Surrogate-model predictions for known or invented materials (not calculations).

Formula; Space group; Case; Functional; Ionization potential [eV]
Ba3Si2S5; Fm-3m; (100) surface; ML-DFT (r2SCAN); 3.99
(10-12)-oriented CsLi(NH2)2 surface; P6_222, no. 180; -; ML-r2SCAN+rVV10; 3.23
(001)-oriented MnAs2F12 surface; P-1, no. 2; -; ML-r2SCAN+rVV10; 9.12
SrMgS2; R-3m; (0001) surface; ML-r2SCAN+rVV10; 5.47